Estimates, from a fitted model

Each compound, then its ML-estimated rigidity modulus [GPa]
Co2As2H4PbO10 = 32
Sn2Ni2TiMg = 54
AlMo5B2 = 140
H2Si3 (C2/m) = 22
LiB4 = 110
Si0.96Ge0.04O2 = 44
ZnCS3 = 15
Zr3ReB7 = 200